Predictions of a model fitted to DFT for materials that may not exist

When tetragonal HgCo(SeON)4 in I-4 is calculated with ML-r2SCAN, the hole effective mass along the c axis is 5.5 mₑ. We ran ML-r2SCAN on monoclinic Na2ZnSi3O8 in P2_1 and found that its maximum g33 over all directions is 27 mV m/N.